Predictions of a model fitted to DFT for possibly hypothetical materials

ML-r²SCAN+U run on Cd2P2O7 (space group C2/m) finished: hole mass = 1.9 m_e
ML-r²SCAN+U run on Sr2CeReO6 (space group #12) finished: hole mass = 2.9 m_e